Formula & Space group & Method & Remark & Result \\
\hline
Ti$_3$Re$_2$O$_{10}$ & #166 & ML-r²SCAN+rVV10 & - & lead of parallel spins over the best other order -96 meV per magnetic atom \\
La$_8$Ag$_2$Al & #12 & ML-r2SCAN & probably metallic, and in good metals electrons carry most of the heat & minimum lattice thermal conductivity 0.33 W/(m K) \\
NaY3SiS7 & P63 & ML-r2SCAN & - & vibrational free energy (600 K) -113 meV/atom \\
Sc$_3$InTiSe$_7$ & #173 & ML-r²SCAN+rVV10 & - & volume 24 Å³/atom \\
MgPdGa11 & C2/m & ML-r2SCAN & - & interband ε2 (3 eV) 12 \\
6H-SiC (0001)–Li interface & - & ML-r²SCAN with HSE06 band edges & this method failed a lab check & hole barrier 2.0 eV \\
Sr$_2$As$_{15}$Sn$_2$ & #166 & ML-r2SCAN & - & interband ε2 (1.25 eV) 7 \\
NiRh$_2$F$_8$ & #12 & ML-r²SCAN+U & - & net magnetic moment 0.00 μB/atom \\